Machine-learning estimates, not calculations

Q: What does estimated HSE06 give for Cr migration by the interstitial mechanism in Ga2O3 in C2/m (β-phase, charge 0)?
A: The migration barrier is 0.39 eV.

Q: What does surrogate r2SCAN give for Re migration by the vacancy mechanism in Ge in Fd-3m (diamond-cubic, on Ge's site, paired with a vacancy of Ge, charge +1)?
A: The migration barrier is 1.86 eV.

Q: What does ML-predicted r2SCAN give for vanadium interstitial migration in zinc blende ZnS (+1 charge state)?
A: The migration barrier is 0.93 eV.

Task: estimate the estimated r2SCAN result for Ti-vacancy-assisted migration of Ti-site Sc in C54 titanium disilicide.
Answer: migration barrier 4.46 eV

Task: estimate the ML-predicted HSE06 result for C interstitial migration in monoclinic zirconium oxide (neutral).
Answer: migration barrier 2.18 eV

Q: What does surrogate HSE06 give for Sn migration by the interstitial mechanism in Al2O3 in C2/m (θ-phase, charge +2)?
A: The migration barrier is 1.14 eV.

Task: estimate the ML-predicted r2SCAN result for Co interstitial migration in 4H-carborundum (neutral).
Answer: migration barrier 1.5 eV

Task: estimate the ML-estimated r2SCAN result for Ni interstitial migration in zinc blende gallium(III) phosphide (+2 charge state).
Answer: migration barrier 0.78 eV

Task: estimate the ML-predicted r2SCAN result for Ta-vacancy-assisted migration of Ta-site Hf in bcc tantalum metal.
Answer: migration barrier 1.01 eV

Task: estimate the ML-estimated r2SCAN result for Hf interstitial migration in cuprite dicopper oxide (neutral).
Answer: migration barrier 0.86 eV

Q: What does ML-r2SCAN give for W migration by the interstitial mechanism in SnO2 in P42/mnm (rutile, charge +1)?
A: The migration barrier is 1.3 eV.

Task: estimate the ML-estimated HSE06 result for N interstitial migration in monoclinic hafnium dioxide (+3 charge state).
Answer: migration barrier 1.97 eV